BiCr2IrO8 (Cmmm) by ML-r2SCAN+U -> formation energy per atom including spin-orbit coupling -1.55 eV/atom
stephanite (Ag5S4Sb) by ML-r²SCAN -> formation energy per atom including spin-orbit coupling -0.17 eV/atom
Pt2NbTi (Fm-3m) by ML-r²SCAN -> formation energy per atom including spin-orbit coupling -0.75 eV/atom
AuPtY (C2/m) by ML-r²SCAN -> formation energy per atom including spin-orbit coupling -1.00 eV/atom
IrNi6 (P63/m) by ML-r²SCAN -> formation energy per atom including spin-orbit coupling 0.03 eV/atom
Ca3Np2O7 (Cmc21) by ML-r²SCAN -> formation energy per atom including spin-orbit coupling -3.42 eV/atom
Ba2P4PaSc (P2/m) by ML-r2SCAN+rVV10 -> formation energy per atom including spin-orbit coupling -1.45 eV/atom
Ce4Bi2O (P21/m) by ML-r2SCAN+rVV10 -> formation energy per atom including spin-orbit coupling -1.49 eV/atom
Au4CuSc (C2/m) by ML-r²SCAN -> formation energy per atom including spin-orbit coupling -0.43 eV/atom
Sn6Zn6C (Fd-3m) by ML-r²SCAN -> formation energy per atom including spin-orbit coupling 0.16 eV/atom
Au6MgSc (C2/m) by ML-r²SCAN -> formation energy per atom including spin-orbit coupling -0.53 eV/atom
AgHfP2 (P4/nmm) by ML-r²SCAN -> formation energy per atom including spin-orbit coupling -0.62 eV/atom